Estimates from a network trained on simulations for materials that may not exist (not simulated directly):

ML-r2SCAN predicts that the Pr<sub>3</sub>Zr<sub>2</sub>I<sub>3</sub>Br<sub>4</sub> (1 0 1) surface in Pnma, No. 62 has an adsorption energy of H by r2SCAN of -0.74 eV. ML-r2SCAN gives the ZrIr<sub>2</sub>Cu (01-11) surface in P3m1, No. 156 an adsorption energy of H2O by r2SCAN of -0.92 eV. ML-RPBE gives the Ga<sub>2</sub>Al (0 1 3) surface in Pnma, No. 62 an adsorption energy of C by RPBE of 3.07 eV. ML-r2SCAN gives the (112) surface of ZrAsCu2 in I4/mmm an adsorption energy of H by r2SCAN of -0.58 eV. an ML model of the study of adsorption in HSE06+D4 (starting from r2SCAN's structures) gives the (01-12) surface of Ca4ScZn3In2Ni5 in P-3m1 an adsorption energy of H by HSE06+D4 of -0.86 eV. ML-r2SCAN predicts that the (001) surface of Sc3GeN in Cmcm has an adsorption energy of N by r2SCAN of -2.67 eV. ML-r2SCAN predicts that the CdMg<sub>2</sub>O<sub>3</sub> (2 0 -1) surface in Cc, No. 9 has an adsorption energy of O by r2SCAN of 2.72 eV. ML-RPBE predicts that the MnAl<sub>2</sub>CoGe<sub>2</sub> (1 0 0) surface in Amm2, No. 38 has an adsorption energy of OH by RPBE of -0.81 eV. ML-r2SCAN gives the TaV<sub>8</sub>W<sub>3</sub> (10-12) surface in P3m1, No. 156 an adsorption energy of S by r2SCAN of -3.80 eV. an ML model of the study of adsorption in HSE06+D4 (starting from r2SCAN+rVV10's structures) predicts that the LaNiAg (0 0 1) surface in Pnma, No. 62 has an adsorption energy of H by HSE06+D4 of -0.67 eV. ML-RPBE gives the (100) surface of YbS2 in Pa-3 an adsorption energy of CO by RPBE of -0.38 eV. an ML model of the study of adsorption in HSE06 (starting from r2SCAN's structures) predicts that the Hf<sub>5</sub>C<sub>4</sub>O (0001) surface in R-3m, No. 166 has an adsorption energy of H by HSE06 of -1.36 eV. an ML model of the study of adsorption in HSE06 (starting from r2SCAN's structures) predicts that the C<sub>15</sub>H<sub>14</sub>InNOS (0 1 2) surface in P-1, No. 2 has an adsorption energy of H by HSE06 of 0.28 eV. an ML model of the study of adsorption in HSE06 (starting from r2SCAN's structures) gives the (001) surface of MnGa3Co5Tc4Ir3 in P1 an adsorption energy of H by HSE06 of -0.69 eV. an ML model of the study of adsorption in HSE06 (starting from r2SCAN+rVV10's structures) gives the (001) surface of La10Te19 in P42/n an adsorption energy of O by HSE06 of 0.64 eV. ML-r2SCAN predicts that the (001) surface of CuIrO2 in P-1 has an adsorption energy of NH3 by r2SCAN of -1.34 eV.